Estimates from a network trained on simulations (not simulated directly)

- Hf<sub>0.41</sub>Nb<sub>0.25</sub>Si<sub>0.19</sub>B<sub>0.15</sub>O<sub>2.05</sub> glass: ML-r2SCAN+rVV10 (remark: a learned potential made the glass) tensile modulus 88 GPa
- Ti<sub>0.89</sub>Zr<sub>0.11</sub>O<sub>2</sub> glass: ML-r2SCAN+rVV10 (remark: a learned potential made the glass) tensile modulus 127 GPa
- amorphous Ta43Si29Se28 oxide: ML-r2SCAN+rVV10 (remark: a learned potential made the glass) tensile modulus 66 GPa
- As<sub>0.1</sub>Sb<sub>0.34</sub>Te<sub>0.56</sub> glass: ML-r2SCAN+rVV10 (remark: a learned potential made the glass) tensile modulus 20.9 GPa
- amorphous Ta30Ni24B46: ML-DFT-r2SCAN (remark: a learned potential made the glass; the modulus is about 15% above a fully relaxed glass's) tensile modulus 248 GPa
- Sb<sub>0.19</sub>Se<sub>0.69</sub>S<sub>0.12</sub> glass: ML-r2SCAN+rVV10 (remark: a learned potential made the glass) tensile modulus 15.4 GPa
- amorphous Fe86B10C4: ML-DFT-r2SCAN (remark: a learned potential made the glass; the modulus is about 15% above a fully relaxed glass's) tensile modulus 160 GPa
- amorphous Si53La38Al9 oxide: ML-r2SCAN+rVV10 (remark: a learned potential made the glass) tensile modulus 76 GPa
- Zn<sub>0.46</sub>Ga<sub>0.28</sub>In<sub>0.26</sub>O<sub>1.27</sub> glass: ML-r2SCAN+rVV10 (remark: a learned potential made the glass) tensile modulus 100 GPa
- Ag<sub>0.34</sub>Ba<sub>0.16</sub>As<sub>0.46</sub>S<sub>0.04</sub> glass: ML-r2SCAN+rVV10 (remark: a learned potential made the glass) tensile modulus 40.1 GPa
- Zn<sub>0.59</sub>Hf<sub>0.41</sub>O<sub>1.41</sub> glass: ML-r2SCAN+rVV10 (remark: a learned potential made the glass) tensile modulus 112 GPa
- amorphous W67Ge23Sb10 oxide: ML-r2SCAN+rVV10 (remark: a learned potential made the glass) tensile modulus 40.2 GPa
- silicon indium boron oxynitride glass (In/(Si+In+B) = 0.45, B/(Si+In+B) = 0.05, N/(N+O) = 0.54): ML-r2SCAN+rVV10 (remark: a learned potential made the glass) tensile modulus 125 GPa
- amorphous C62B38 at 2.718 g/cm³: ML-r2SCAN+rVV10 (remark: a learned potential made the glass) tensile modulus 429 GPa
- Ge<sub>0.06</sub>Te<sub>0.94</sub> glass: ML-r2SCAN+rVV10 (remark: a learned potential made the glass) tensile modulus 19.0 GPa
- Ag<sub>0.17</sub>P<sub>0.2</sub>Se<sub>0.63</sub> glass: ML-r2SCAN+rVV10 (remark: a learned potential made the glass) tensile modulus 23.1 GPa